Calculated results with some random noise added

Calculations on Si on Hf's site next to W on Hf's site in monoclinic HfO2 [P21/c] with approximate hybrid DFT (HSE06) yield a transition level above valence band (+2/+1) of 3.09 eV.
Calculations on N on O's site next to Ta on Hf's site in HfZrO4 [Pc] (an ordered alloy) with approximate hybrid DFT (HSE06) yield a transition level above valence band (0/-1) of 5.52 eV.